ML-r2SCAN+rVV10 gives P-6m2 TaN(10-11) on Fm-3m K2Te(111), fit 2 (remark: this method failed a lab check) a work of separation of 0.92 J/m².
ML-r2SCAN+rVV10 gives a marcasite-type CuSe2(001)/β-TeO3(10-11) stack (remark: this method failed a lab check) a work of separation of 1.50 J/m².
ML-r2SCAN+rVV10 predicts that Pm-3m PrB6(111) on R-3m Al4C3(0001) (remark: this method failed a lab check) has a work of separation of 0.88 J/m².
ML-r2SCAN+rVV10 gives a rutile IrO2(101)/chalcopyrite AgInTe2(001) stack (remark: this method failed a lab check) a work of separation of 1.27 J/m².
ML-r2SCAN+rVV10 predicts that a cubic CuI(110)/tetragonal FeGa3(101) stack (remark: this method failed a lab check) has a work of separation of 1.09 J/m².
ML-r2SCAN+rVV10 predicts that a fcc Pd(100)/tetragonal ThOSe(001) stack (remark: this method failed a lab check) has a work of separation of 1.96 J/m².
ML-r2SCAN+rVV10 predicts that a cubic MgAl2O4(111)/hexagonal WS2(0001) stack (remark: this method failed a lab check) has a work of separation of 0.77 J/m².
ML-r2SCAN+rVV10 gives a cubic NaF(100)/anti-ThCr2Si2-type La2BiO2(103) stack (remark: this method failed a lab check) a work of separation of 0.54 J/m².
ML-r2SCAN+rVV10 predicts that Pnma YF3(010) on P42/nmc ZrO2(001), fit 2 (remark: this method failed a lab check) has a work of separation of 1.17 J/m².
ML-r2SCAN+rVV10 gives P63mc CdS(10-10) on I4/mcm TlInSe2(100) (remark: this method failed a lab check) a work of separation of 0.39 J/m².
ML-r2SCAN+rVV10 predicts that an orthorhombic Na2S5(110)/monoclinic TiS3(001) stack (remark: this method failed a lab check) has a work of separation of 0.22 J/m².
ML-r2SCAN+rVV10 gives a tetragonal Nb3Si2(110)/tetragonal HgCdTe2(001) [zincblende (100)] stack (remark: this method failed a lab check) a work of separation of 2.09 J/m².
ML-r2SCAN+rVV10 gives I4/mmm MoSi2(001) on Pbcm PbO(100) (remark: this method failed a lab check) a work of separation of 0.51 J/m².
ML-r2SCAN+rVV10 gives an orthorhombic Si2N2O(010)/antifluorite Na2Te(111) stack (remark: this method failed a lab check) a work of separation of 1.04 J/m².
ML-r2SCAN+rVV10 predicts that a cubic HfO2(110)/cubic TaIr3(111) stack (remark: this method failed a lab check) has a work of separation of 2.54 J/m².
ML-r2SCAN+rVV10 predicts that Pm-3n V3Sn(100) on I-4 Cu2ZnSnS4(001), fit 2 (remark: this method failed a lab check) has a work of separation of 3.21 J/m².
ML-r2SCAN+rVV10 predicts that an orthorhombic Ca2Ge(100)/cubic Cs2GeF6(111) stack (remark: this method failed a lab check) has a work of separation of 0.56 J/m².
ML-r2SCAN+rVV10 gives a monoclinic LuNbO4(110)/cubic HfO2(110) stack (remark: this method failed a lab check) a work of separation of 2.63 J/m².
ML-r2SCAN+rVV10 predicts that a cubic La2Hf2O7(110)/pyrite-type CuS2(100) stack (remark: this method failed a lab check) has a work of separation of 0.48 J/m².
ML-r2SCAN+rVV10 gives an orthorhombic ZrSi(010)/tetragonal BaAu2O4(112) stack (remark: this method failed a lab check) a work of separation of 4.94 J/m².
ML-r2SCAN+rVV10 predicts that I41/amd LuPO4(100) on Pm-3m SrTiO3(100) (remark: this method failed a lab check) has a work of separation of 1.12 J/m².
ML-r2SCAN+rVV10 predicts that a cubic Fe(110)/CsCl-type YbIn(111) stack (remark: this method failed a lab check) has a work of separation of 2.77 J/m².
ML-r2SCAN+rVV10 predicts that a PbFCl-type LaSF(001)/rhombohedral NaInSe2(10-14) stack (remark: this method failed a lab check) has a work of separation of 0.68 J/m².
ML-r2SCAN+rVV10 gives an orthorhombic BaZnF4(110)/monoclinic ScTaO4(110) stack (remark: this method failed a lab check) a work of separation of 1.35 J/m².
ML-r2SCAN+rVV10 predicts that a trigonal SrMg2N2(0001)/tetragonal Ca4As2O(001) stack, coincidence cell 2 (remark: this method failed a lab check) has a work of separation of 0.85 J/m².
ML-r2SCAN+rVV10 predicts that a scheelite-type CaZnF4(112)/hexagonal MoSe2(0001) stack (remark: this method failed a lab check) has a work of separation of 0.28 J/m².
ML-r2SCAN+rVV10 predicts that a hexagonal Co(0001)/cubic SrO(100) stack (remark: this method failed a lab check) has a work of separation of 0.97 J/m².
ML-r2SCAN+rVV10 predicts that a cubic ScS(100)/cubic Ir(100) stack, coincidence cell 3 (remark: this method failed a lab check) has a work of separation of 3.53 J/m².
ML-r2SCAN+rVV10 gives a delafossite PtCoO2(0001)/cubic CaTe(100) stack (remark: this method failed a lab check) a work of separation of 2.36 J/m².
ML-r2SCAN+rVV10 predicts that a L21 Co2FeAl(100)/tetragonal CuGaTe2(110) stack (remark: this method failed a lab check) has a work of separation of 2.27 J/m².
ML-r2SCAN+rVV10 gives a cubic TaC(100)/rhombohedral ZnSnO3(11-20) stack (remark: this method failed a lab check) a work of separation of 2.27 J/m².
ML-r2SCAN+rVV10 gives a body-centered tetragonal In(101)/cubic SrZrO3(100) stack (remark: this method failed a lab check) a work of separation of 0.73 J/m².